# A fitted model's guesses for real and hypothetical materials (not first-principles results)

Task: estimate the ML-r2SCAN result for the La3In/SiGe(110) interface.
Answer: interface energy per unit area -1.37 J m⁻²

Q: What does ML-r2SCAN give for Pd3Co (P3m1)?
A: The G-modulus is 58 GPa.

Q: What does ML-r2SCAN with HSE06 band edges give for the ScNiGa2/AlGaN2(000-1) interface (remark: this method failed a lab check)?
A: The φBn is 1.87 eV.

Q: What does ML-r2SCAN give for a (021)-oriented YRhGe2 surface (Cmcm)?
A: The surface energy per unit area is 1.22 J m⁻².

Q: What does ML-r2SCAN+U and HSE06 give for Cd2CoNb2O8 (C2/c)?
A: The high-frequency dielectric constant is 4.60.

Task: estimate the ML-HSE06 result for a (100)-oriented MgWO4 surface (I4_1/a) (from the bulk band edges).
Answer: ionization potential 9.14 eV

Q: What does ML-r2SCAN give for Ti3CoPd2Al3 (P-62m)?
A: The predicted E_gap is 0.00 eV.

Q: What does ML-r2SCAN with HSE06's shift give for amorphous Zr78Fe22 oxide (remark: a learned potential made the glass; this method failed a lab check)?
A: The predicted Tauc bandgap Eg is 4.42 eV.

Q: What does ML-r2SCAN+rVV10 with HSE06 band edges give for the RuO2(100) [P4_2/mnm]/BaBr2(100) [Pnma] interface (remark: this method failed a lab check)?
A: The φBn is 3.23 eV.

Q: What does ML-r2SCAN+rVV10 with HSE06 band edges give for the interface between Cu(001) and LaOBr(001)?
A: The φBn is 1.31 eV.

Task: estimate the ML-r2SCAN+rVV10 result for a (103)-oriented ordered Ba0.8Ca0.2S surface (I4/mmm) (from the bulk band edges).
Answer: ionization potential 4.52 eV

Q: What does ML-HSE06, on the structure from r2SCAN+U give for Mn16Fe3H2O32 (P-1)?
A: The high-frequency dielectric constant is 5.54.

Q: What does ML-r2SCAN+U+rVV10 give for MnBi2F8 (C2/m)?
A: The predicted E_gap is 4.07 eV.

Q: What does ML-r2SCAN with hybrid band edges give for ML MoS2 covered by amorphous N0.9Pr0.1O2.4 (remark: a learned potential made the glass; this method failed a lab check; 4f levels left out)?
A: The ΔEc (insulator minus the semiconductor) is 1.67 eV.

Q: What does ML-HSE06 + SOC give for the InAs1−xSbx (x = 0.125)–In0.125Al0.125Ga0.75As0.8125Sb0.1875 heterointerface, coherently strained to (001)-oriented GaAs (remark: this method failed a lab check)?
A: The conduction band offset ΔEc (positive if lower in the first layer) is 0.61 eV.

Task: estimate the ML-PBEsol + SOC result for Hf2CN (Immm).
Answer: ρ(300 K) 11.3 uOhm cm

Task: estimate the ML-r2SCAN+rVV10 with HSE06 band edges result for ML BiOBr in contact with Bi(01-12) (remark: this method failed a lab check).
Answer: φBn -0.34 eV

Task: estimate the ML-r2SCAN+rVV10 result for non-crystalline La55H45 (ρ = 1.706 g/cm³) (remark: a learned potential made the glass).
Answer: elastic modulus 35.3 GPa

Task: estimate the ML-r2SCAN+rVV10 result for Ti(0001) on BN(0001) (layered boron nitride structure) (remark: this method failed a lab check).
Answer: interfacial work of separation 1.19 J m⁻²

Q: What does ML-r2SCAN give for non-crystalline (ZnO)0.69(SiO2)0.31 (remark: a learned potential made the glass)?
A: The DC dielectric constant is 9.3.

Q: What does ML-r2SCAN+rVV10 with HSE06 band edges give for a Ni atom occupying an In lattice site in InP (P6_3mc) (remark: further charges may be stable)?
A: The (0/1-) thermodynamic transition level above the valence band edge is 0.55 eV.

Q: What does ML-r2SCAN+rVV10 give for non-crystalline Ga32K13Se55 (remark: a learned potential made the glass)?
A: The E_form is -0.70 eV/atom.

Q: What does ML-r2SCAN+rVV10 with HSE06 band edges give for a Cu interstitial defect in Ag2SnTe2Se (Cmc2_1) (in the growth that favours it most) (remark: further charges may be stable)?
A: The formation energy with the Fermi level at midgap is 0.73 eV.

Q: What does ML-r2SCAN give for Zn6Ga10Ge9N26 (Fm-3m)?
A: The formation energy is -0.19 eV/atom.

Q: What does ML-r2SCAN+U give for Na3BiO4 (P2/c) (remark: without LO-TO splitting)?
A: The highest Γ-point phonon frequency is 577 cm^-1.

Task: estimate the ML-r2SCAN result for VSePt3 (C2/c).
Answer: plasma energy 2.28 eV

Q: What does ML-r2SCAN give for CaCoOsSi2 (I-4m2)?
A: The K0 is 126 GPa.

Task: estimate the ML-r2SCAN with HSE06 band edges result for a missing O atom in MgCdCuHgO4 (P3m1) (in the growth that favours it most) (remark: further charges may be stable).
Answer: formation energy with the Fermi level at midgap 0.67 eV

Task: estimate the ML-HSE06 result for Ca2AsBr (P3_1).
Answer: predicted E_gap 2.30 eV

Q: What does ML-r2SCAN with HSE06 band edges give for Ag on F's site in Ag3GeCl3F6 (P212121) (remark: further charges may be stable)?
A: The (0/1-) thermodynamic transition level above the valence band edge is 1.46 eV.

Q: What does ML-r2SCAN give for amorphous Ge89Al8Co3 oxynitride with 93% N (remark: a learned potential made the glass)?
A: The DC dielectric constant is 10.6.

Task: estimate the ML-r2SCAN with HSE06's shift result for non-crystalline Ti37Ge17Se37S9 (remark: a learned potential made the glass; this method failed a lab check).
Answer: predicted Tauc bandgap Eg 1.91 eV